Surrogate-model predictions

## Bi2Se3(0001) on wurtzite CuI(11-20)
ML-estimated r²SCAN+rVV10 results
work of separation per unit area: 0.18 J/m²

## ScPt(110) on GaAs(110)
ML-estimated r²SCAN+rVV10 results
remark: this method failed a lab check: work of separation
work of separation per unit area: 1.88 J/m²

## Nb3B4(001) on Pt2Si(100)
ML-estimated r²SCAN+rVV10 results
work of separation per unit area: 3.98 J/m²

## Si-terminated Mo3Si(110)–Sb(0001) interface
ML-estimated r²SCAN+rVV10 results
remark: this method has passed no lab check, and failed one on pairs that react
interface separation energy: 1.14 J/m²

## P-3m1 Co2AlSi2(0001) on P63/mmc NiAs(10-11)
ML-estimated r²SCAN+rVV10 results
work of separation per unit area: 2.54 J/m²

## Al(110) on Fe3Si(100)
ML-estimated r²SCAN+rVV10 results
work of separation per unit area: 3.67 J/m²

## Nb-terminated Nb2AlC(0001)–Sr(111) interface
ML-estimated r²SCAN+rVV10 results
remark: this method has passed no lab check, and failed one on pairs that react
interface separation energy: 2.08 J/m²

## W2B(101) on TaAs2(20-1)
ML-estimated r²SCAN+rVV10 results
work of separation per unit area: 3.35 J/m²

## P4/mmm FeNi(101) on I-42d CuGaS2(101)
ML-estimated r²SCAN+rVV10 results
remark: this method failed a lab check: work of separation
work of separation per unit area: 1.95 J/m²

## In(001) on PdCoO2(01-15)
ML-estimated r²SCAN+rVV10 results
work of separation per unit area: 2.57 J/m²

## ZrB2(10-11) on Rb2P3(001)
ML-estimated r²SCAN+rVV10 results
remark: this method failed a lab check: work of separation
work of separation per unit area: 0.49 J/m²

## CuAu(101) on ReB2(11−20) (rhenium diboride structure)
ML-estimated r²SCAN+rVV10 results
remark: this method has passed no lab check, and failed one on pairs that react
interface separation energy: 3.34 J/m²

## F-43m CdSe(110) on Pnma GdGaO3(001)
ML-estimated r²SCAN+rVV10 results
work of separation per unit area: 0.7 J/m²

## CoB(210) on Ni3Sn4(001)
ML-estimated r²SCAN+rVV10 results
work of separation per unit area: 2.74 J/m²

## I4/mmm In(110) on Pbca HfO2(010)
ML-estimated r²SCAN+rVV10 results
remark: this method failed a lab check: work of separation
work of separation per unit area: 0.76 J/m²

## Fm-3m CoSi2(111) on R-3m RbSmO2(0001)
ML-estimated r²SCAN+rVV10 results
remark: this method failed a lab check: work of separation
work of separation per unit area: 0.51 J/m²

## Pm-3m LaZn(111) on Fm-3m NbC(100)
ML-estimated r²SCAN+rVV10 results
work of separation per unit area: 2.1 J/m²

## Fm-3m Ni(100) on P-3m1 CaCd2P2(0001)
ML-estimated r²SCAN+rVV10 results
remark: this method failed a lab check: work of separation
work of separation per unit area: 2.26 J/m²

## BaAg5(10-10) on YGa2(0001)
ML-estimated r²SCAN+rVV10 results
work of separation per unit area: 2.15 J/m²

## CaAg(001) on PrMg2(100)
ML-estimated r²SCAN+rVV10 results
work of separation per unit area: 1.52 J/m²

## MgAu(111) on Mn2Au(001)
ML-estimated r²SCAN+rVV10 results
work of separation per unit area: 2.39 J/m²

## Pm-3m ScPt3(110) on Fd-3m Ge(110)
ML-estimated r²SCAN+rVV10 results
remark: this method failed a lab check: work of separation
work of separation per unit area: 3.44 J/m²

## Fd-3m SrPd2(100) on Pbam Ru5Si3(010)
ML-estimated r²SCAN+rVV10 results
work of separation per unit area: 2.94 J/m²

## V3B4(001) on InP(100)
ML-estimated r²SCAN+rVV10 results
remark: this method failed a lab check: work of separation
work of separation per unit area: 3.44 J/m²